Formula  Method  Remark  Estimated band gap energy by the Tauc method [eV]
a-Ge$_{20}$Sb$_{16}$Se$_{64}$  ML-r2SCAN with HSE06's shift  a learned potential made the glass; this method failed a lab check  1.66
a-As$_{78}$Si$_{22}$  ML-r2SCAN with HSE06's shift  a learned potential made the glass; this method failed a lab check  1.21
a-Ti$_{0.68}$La$_{0.26}$Ta$_{0.06}$O$_{1.9}$  ML-r2SCAN with HSE06's shift  a learned potential made the glass; this method failed a lab check  4.25
amorphous Lu86Y14 oxide  ML-r2SCAN with HSE06's shift  a learned potential made the glass; this method failed a lab check  4.99